Machine-learning estimates, not calculations

monoclinic HfO2, beryllium atom occupying a hafnium site next to a strontium atom occupying a hafnium site / estimated HSE06 / defect-pair binding energy for Be_Hf(0) + Sr_Hf(-2) → Be_Hf–Sr_Hf(-2) 1.88 eV
SiC in P63mc, Mn_int in the 0 charge state, 4H / ML-predicted r2SCAN / activation energy for migration 2.47 eV
wurtzite AlN, Ga in place of one N atom next to the N vacancy / estimated HSE06 / binding energy (positive if they attract) (Ga_N(-1) + v_N(0) → Ga_N–v_N(-1)) 2.02 eV
hexagonal GaN, first-neighbour pair formed by one Ti atom in place of a host Ga atom and F occupying one N site / ML-predicted HSE06 / energy gain upon F_N(+2) + Ti_Ga(+1) → F_N–Ti_Ga(+3) -1.1 eV
θ-Al2O3, Ni on the Al sublattice adjacent to a single Al vacancy / ML-estimated HSE06 / binding energy at E_F = the conduction band's bottom -1.69 eV